Estimates, from a fitted model

For each compound: ML-estimated volume modulus [gigapascals]; ML-estimated volume per atom [Å^3]; ML-estimated microhardness [GPa]
MoO$_{4}$Sn: 200 11.63 11.8
Na$_{2}$O$_{3}$Pb: 76 12.94 2.49
Fe$_{2}$MnP$_{2}$: 140 11.95 8.3
Be$_{12}$Si: 110 8.65 13.1
K0.06Rb0.94H: 11 27.5 0.75
Cl$_{2}$GeO$_{6}$: 19 15.51 2.18
ClSTi: 25 20.8 2.58
KCaMg2F7: 69 13.09 2.68
Sm$_{0.5}$Nd$_{1.5}$Si$_{2}$O$_{7}$: 130 12.89 8.1
AlIO$_{2}$ (No. 166): 120 14.42 7.1
Ba$_{0.799}$Na$_{0.051}$Ir$_{4}$As$_{12}$: 130 19.03 8.5
B$_{2}$MgMnO$_{6}$: 150 8.84 10.6
B$_{9}$BaRh$_{2}$: 190 10.07 23.2
V$_{0.03}$RuPb$_{0.97}$O$_{3}$: 180 12.36 7.3
P41212 Co5Ga2: 170 11.79 4.34
NbCo: 220 14.12 11.4
Ge$_{2}$O$_{13}$: 15 15.17 2.43
As$_{4}$Na$_{7}$V: 28 24.4 2.35
O$_{5}$RhTa$_{2}$: 210 11.99 9.7
Co$_{2}$EuGe$_{10}$ (No. 63): 90 17.96 5.3
FeHO$_{6}$Si$_{2}$: 76 10.85 9.4
Al3CoH12: 32 8.83 3.08
MgSb: 42 27.2 1.89
Nb$_{3}$PtS$_{7}$Sn$_{5}$: 80 21.2 2.97